Estimates, from a fitted model

Columns: ML-estimated transverse sound velocity [mm/μs]; ML-estimated highest optical phonon frequency [cm⁻¹]; ML-estimated melting temperature [K]; ML-estimated Debye temperature [K]; ML-estimated enthalpy of formation ΔH_f [eV/atom]
cubic Mg2Si0.196Ge0.294Sn0.5Bi0.01 [Fm-3m] is 3.4 270 1181 410 -0.30
SnCl4 is 1.4 400 290 130 -1.07
SrCo0.9Zn0.1Sb2 is 2.3 220 1295 250 -0.60
rhombohedral Y2Se3 [R-3] is 2.3 220 1887 250 -2.14
AlMo2AgSe10W2 is 2.1 410 1360 230 -0.63
Sb6Zn6Si3P2 is 2.7 420 1008 300 -0.16
SnK3I7 is 1.1 170 635 100 -1.08
Al9Mn3Nd2As7 is 3.1 380 1444 350 -0.60
Mg2Si0.49Sn0.5Sb0.004P0.006 is 3.7 270 1187 430 -0.25
Au2YSi2 is 2.2 420 1548 280 -0.56
Si0.8Ge0.2C1.017B0.015 is 7.0 910 2484 990 -0.26
Nb0.84K0.16FeSb is 2.7 310 1586 310 -0.30
Ga8Ta7Mn4 is 2.8 320 1712 340 -0.29
LuNi0.9Co0.1Sb is 2.6 210 1704 310 -0.89
Cr6Si5 is 4.5 480 1643 680 -0.29
ZnTiNi2Bi2 [F-43m] is 2.1 250 1141 260 -0.29